| crystal | symmetry | theory | result |
|---|---|---|---|
| AcS2 | No. 14 | ML-r2SCAN meta-GGA | sum of IR intensities 1126 km/mol |
| Y6MnSe5 | Cmmm | ML-r2SCAN meta-GGA | average imaginary part of the interband relative permittivity (800–2500 nm) 19.9 |
| CaCdSe2 | No. 31 | ML-r2SCAN meta-GGA | vib. free energy (100 K) 16.6 meV atom⁻¹ |
| C14H13N3O4Se | No. 2 | ML-r2SCAN+rVV10 shifted to the HSE06 gap | limiting efficiency of a 0.5-micrometre-thick solar cell based on the direct absorption spectrum 3.8 % |